Estimates, from a fitted model

For each compound: ML-estimated C_11 [GPa]; ML-estimated melting point [K]
Sc5Si10Ru4: 253 1832
Zr0.4Hf0.6C0.94: 480 3806
MnP2S6: 77 860
Sc0.95Y0.05: 96 1678
LuS4V: 96 1440
ErMnPO: 158 1747
AgSnTb: 138 1619
AlAsSbTb: 110 1492
Zn0.9944Cd0.0056O: 205 2129
AsBaF6: 68 797
Ga3Yb: 123 1070
CaCeN2 (R-3m, rhombohedral): 221 2125
Ag0.91Ge0.09: 131 1001
CsMgF3: 84 1124
HfO10Si4: 162 1716
Fe3La: 116 1385
Ti(SO4)2 (titanium(IV) sulphate): 107 839
Sc3As6.62Se0.38: 148 1390
Cu2.9492Al0.6816Y0.2272Be0.142: 186 1271
O8Te2Zr: 265 1508
Al0.15In0.85As: 89 1210
CoNbSc: 189 1452
Cu2O8Ti3: 223 1776
HoAgTe2: 74 1370
Ti2Zn: 166 1437
Hf0.79Y0.21S1.909: 120 1768
Cu0.06Ni0.94: 266 1617
FeLuO2: 227 2018
CdF8Rb3Sb: 60 893
Bi2MnO4: 81 1243
YbZn3: 112 1002
S8TiW2: 62 967